Machine-learning estimates, not calculations

Ge atom at an interstitial site with charge 0 in AlAs (zinc-blende) was studied in ML-r2SCAN, where its kinetic barrier to long-range diffusion equals 0.87 eV. Within estimated HSE06, a S_C substitution beside fluorine substituting for silicon in 4H-SiC [P63mc] is found to have a binding energy in the neutral charge state of 4.53 eV. Within ML-predicted HSE06, diffusing Ge interstitials carrying total charge -2 in Y2O3 [Ia-3] (bixbyite) is found to have a rate-limiting migration barrier of 1.38 eV. Within ML-HSE06, Ca on Si's site next to interstitial Cu in α-quartz SiO2 is found to have a binding energy of the pair in charge state +2 of 1.98 eV. Substitutional In on the Zr site adjacent to substitutional Cl on the O site in monoclinic ZrO2 [P21/c] was studied in ML-predicted HSE06, where its binding energy of the neutral pair equals 5.14 eV. Within ML-predicted HSE06, interstitial Sb atoms, q = -1 in bulk 2H-WS2 is found to have a migration barrier of 0.91 eV. Within ML-estimated HSE06, Fe replacing a Zr atom next to a Sn_Si substitution in zircon (ZrSiO4) is found to have a binding energy (positive if they attract) (Fe_Zr(-1) + Sn_Si(0) → Fe_Zr–Sn_Si(-1)) of 0.19 eV. The 1NN complex of one Y atom in place of a host Hf atom with K at an interstitial site in monoclinic HfO2 was studied in ML-HSE06, where its binding energy (positive if they attract) (between neutral defects) equals 5.44 eV. Within estimated r2SCAN, Au atom at an interstitial site, q = -1 in silicon is found to have a migration barrier of 0.69 eV. Within ML-estimated HSE06, Mg on Ga's site next to Te on N's site in wurtzite GaN is found to have a defect-pair binding energy for Mg_Ga(-1) + Te_N(+1) → Mg_Ga–Te_N(0) of 0.76 eV. Within ML-predicted HSE06, the Sn_C-Fe_i pair in C [Fd-3m] is found to have a neutral binding energy of 0.44 eV. The Sc_Ti-V_O pair in anatase TiO2 [I41/amd] was studied in surrogate HSE06, where its binding energy with the Fermi level at the host's own trapped hole's level equals -0.24 eV. Within surrogate HSE06, interstitially diffusing W [+2] in SrTiO3 [I4/mcm] (tetragonal) is found to have a migration energy of 1.92 eV. Within ML-estimated r2SCAN, Ti_Al–V_Al pair in Al (fcc) is found to have a migration barrier of 1.46 eV. The Ag_Zn-V_Zn complex in wurtzite ZnO was studied in ML-predicted HSE06, where its association energy for Ag_Zn(-1) + v_Zn(-2) → Ag_Zn–v_Zn(-3) equals -0.77 eV. Within surrogate HSE06, the S_O-Sb_Sn complex in rutile SnO2 [P42/mnm] (remark: shallow levels aren't counted) is found to have a transition level below conduction band (+7/+5) of 2.39 eV. The first-neighbour pair formed by a single Li interstitial and Be substituting for Ge in diamond-cubic Ge [Fd-3m] was studied in ML-estimated HSE06, where its pair binding energy for a Fermi level at mid-gap equals 0.65 eV. P substituting for La next to an extra Mn atom between lattice sites in hexagonal La2O3 was studied in estimated HSE06, where its fixed-charge binding energy for P_La(0) + Mn_i(-1) → P_La–Mn_i(-1) equals 1.91 eV. The first-neighbour pair formed by C at a site normally held by Si and one Mg atom in place of a host Ge atom in zinc-blende SiGe [F-43m] (an ordered alloy) was studied in ML-estimated HSE06, where its binding energy (attraction positive) for C_Si(0) + Mg_Ge(-2) → C_Si–Mg_Ge(-2) equals 0.62 eV. Within ML-HSE06, a Zr_Ga substitution beside a phosphorus atom occupying a gallium site in monoclinic Ga2O3 is found to have a binding energy associated with P_Ga(0) + Zr_Ga(+1) → P_Ga–Zr_Ga(+1) of 0.4 eV. The first-neighbour pair formed by Mn on the Hf sublattice and the O monovacancy in HfSiO4 [I41/amd] was studied in estimated HSE06 (remark: shallow levels aren't counted), where its transition level above valence band (+3/+2) equals 0.26 eV. Ca on B's site next to interstitial Cl in cubic BAs [F-43m] was studied in ML-HSE06, where its binding energy of the complex formed via Ca_B(-1) + Cl_i(0) → Ca_B–Cl_i(-1) equals 0.67 eV. Within ML-HSE06, the Ca_Al-Sn_Al complex in wurtzite AlN is found to have an association energy for Ca_Al(+1) + Sn_Al(+1) → Ca_Al–Sn_Al(+2) of -0.2 eV. Within estimated HSE06, Ge in place of one In atom next to an extra, interstitial Cu atom in zinc-blende InP [F-43m] is found to have a binding energy with the Fermi level at the conduction band's bottom of -0.24 eV. Within ML-HSE06, substitutional Ga on the Ge site next to substitutional Sn on the Ge site in α-quartz GeO2 is found to have a binding energy (positive if they attract) (Ga_Ge(-1) + Sn_Ge(0) → Ga_Ge–Sn_Ge(-1)) of -0.03 eV. Within estimated HSE06, Be on Si's site next to La on Si's site in β-Si3N4 [P63/m] is found to have a pair binding energy at total charge +1 of 2.25 eV. Ca_Cu bound to a nearest-neighbour Cu vacancy in fcc Cu was studied in surrogate r2SCAN, where its migration barrier equals 1.04 eV. Within surrogate HSE06 hybrid DFT, an O self-interstitial complexed with vanadium at an interstitial site in sapphire (aluminium oxide) is found to have an association energy (isolated defects minus complex) for (O_i–vanadium_i)[−] formed from O_i[2−] + vanadium_i[+] of 1.71 eV. The Y_Sn-Be_i pair in α-SnO [P4/nmm] was studied in ML-predicted HSE06, where its binding energy (positive if they attract) (Fermi level at the valence band's top) equals -0.87 eV. The nearest-neighbour configuration of one Li atom in place of a host Be atom and Ti occupying one Be site in wurtzite BeO [P63mc] was studied in estimated HSE06 (remark: shallow levels aren't counted), where its transition level for +1/0 relative to the VBM equals 4.6 eV. Se substituting for As beside an O_As substitution in zinc-blende GaAs [F-43m] was studied in ML-estimated HSE06, where its binding energy (positive if they attract) (O_As(-1) + Se_As(+1) → O_As–Se_As(0)) equals 0.71 eV. Within ML-predicted HSE06, As on Ce's site next to Zr on Ce's site in ceria (CeO2) [Fm-3m] is found to have an energy gain upon As_Ce(-1) + Zr_Ce(0) → As_Ce–Zr_Ce(-1) of 0.26 eV.